Properties predicted by machine learning for materials that may not exist (not simulated directly).

ML-r²SCAN+rVV10 run on non-crystalline Si–In–O (26.1 at.% Si, 8.7 at.% In and 65.2 at.% O) (remark: a learned potential made the glass) finished: mass density = 3.2 g/cm3
ML-r²SCAN+rVV10 run on amorphous Sb29Se58Te13 (remark: a learned potential made the glass) finished: mass density = 5.2 g/cm3
ML-r²SCAN+rVV10 run on amorphous La84Si16 oxide (remark: a learned potential made the glass) finished: mass density = 5.9 g/cm3
ML-r²SCAN+rVV10 run on amorphous Ti57Pb43 oxide (remark: a learned potential made the glass) finished: mass density = 6.2 g/cm3
ML-DFT-r2SCAN run on a-WAlGe (atomic ratio W:Al:Ge = 56:35:9) (remark: a learned potential made the glass) finished: mass density = 12.5 g/cm3
ML-r²SCAN+rVV10 run on non-crystalline Ta–Zr–O (23 at.% Ta, 6.5 at.% Zr and 70.5 at.% O) (remark: a learned potential made the glass) finished: mass density = 7.2 g/cm3
ML-r²SCAN+rVV10 run on non-crystalline Hf–W–O (25.4 at.% Hf, 6 at.% W and 68.7 at.% O) (remark: a learned potential made the glass) finished: mass density = 8.5 g/cm3
ML-r²SCAN+rVV10 run on non-crystalline Si–Sr–Ba–O–N (20.7 at.% Si, 18.9 at.% Sr, 6.5 at.% Ba, 28 at.% O and 25.9 at.% N) (remark: a learned potential made the glass) finished: mass density = 4.1 g/cm3
ML-DFT-r2SCAN run on amorphous W54Cu33Te13 (remark: a learned potential made the glass) finished: mass density = 14.0 g/cm3
ML-r²SCAN+rVV10 run on non-crystalline AgSeS (atomic ratio Ag:Se:S = 24:49:27) (remark: a learned potential made the glass) finished: mass density = 5.1 g/cm3
ML-r²SCAN+rVV10 run on non-crystalline Hf–Ge–Ta–Ti–O (15 at.% Hf, 10.1 at.% Ge, 3.9 at.% Ta, 3.6 at.% Ti and 67.3 at.% O) (remark: a learned potential made the glass) finished: mass density = 6.9 g/cm3
ML-DFT-r2SCAN run on a-CoNiFeB (atomic ratio Co:Ni:Fe:B = 54:23:11:12) (remark: a learned potential made the glass) finished: mass density = 8.5 g/cm3
ML-r²SCAN+rVV10 run on non-crystalline Si–Al–O–N (19.5 at.% Si, 18 at.% Al, 54.9 at.% O and 7.5 at.% N) (remark: a learned potential made the glass) finished: mass density = 2.7 g/cm3
ML-r²SCAN+rVV10 run on non-crystalline Si–La–Hf–O (20.4 at.% Si, 10.5 at.% La, 4.2 at.% Hf and 64.9 at.% O) (remark: a learned potential made the glass) finished: mass density = 4.5 g/cm3
ML-r²SCAN+rVV10 run on non-crystalline GeSbTeSe (atomic ratio Ge:Sb:Te:Se = 35:20:9:36) (remark: a learned potential made the glass) finished: mass density = 5.2 g/cm3
ML-r²SCAN+rVV10 run on non-crystalline GeAsSe (atomic ratio Ge:As:Se = 25:33:42) (remark: a learned potential made the glass) finished: mass density = 4.5 g/cm3